Machine-learning estimates, not calculations

Ir2Si(001) [Pnma]/LiPb(10-11) [R-3m]
functional: surrogate r²SCAN+rVV10
work of separation W_sep: 2.45 J m-2

MgPSe3(0001) [R-3]/CsICl2(01-12) [R-3m]
functional: surrogate r²SCAN+rVV10
work of separation W_sep: 0.16 J m-2